Within ML-r2SCAN+rVV10, amorphous Al52Si48 oxynitride with 50% N (remark: a learned potential made the glass) is found to have a volumetric mass density of 2.98 g/cm^3.

the lithium radium phosphide Li₃RaP₂ (#12) was studied in ML-r2SCAN+rVV10, where its κL (avg., isotopically pure, 300 K, r2SCAN-BTE) equals 1.91 W/(m K).

Within ML-hybrid DFT (HSE06), RbSnCl3 (P21) is found to have an estimated band gap Eg of 3.71 eV.

Within ML-DFT (r2SCAN), La3Y3Ga9Si9Pt4 (P212121) is found to have a compression modulus of 103 GPa.

Within an ML model of the study of adsorption in HSE06 (starting from r2SCAN's structures), the (001) face of Ti₃ReMg₂ intermetallic (#123) is found to have an energy of chlorine adsorption with the Heyd–Scuseria–Ernzerhof (HSE06) functional of -2.44 eV.

Within ML-DFT (r2SCAN), Hf₄C₂Se (#166) is found to have a compression modulus of 162 GPa.

MnGaRhAl (Pmc21) was studied in ML-DFT (r2SCAN), where its formation energy from the elements equals -0.57 eV atom⁻¹.

Within ML-hybrid DFT (HSE06), Mn₁₅Te₅Se₆S₄ (#162) is found to have an estimated band gap Eg of 1.23 eV.